{"compound": "Ba3HfSe5", "space_group": "C2/c", "method": "ML-DFT-r2SCAN", "effective mass (holes) [m_e]": 1.00}
{"compound": "Cs1 K2 Li3 Pb3 S6", "space_group": "P4mm", "method": "ML-r2SCAN+rVV10", "effective mass (holes) [m_e]": 0.62}
{"compound": "Bi1 F2 O2 Sb1", "space_group": "Pnma", "method": "ML-DFT-r2SCAN", "effective mass (holes) [m_e]": 2.53}
{"compound": "PtSO3", "space_group": "C2/m", "method": "ML-r2SCAN+rVV10", "effective mass (holes) [m_e]": 1.50}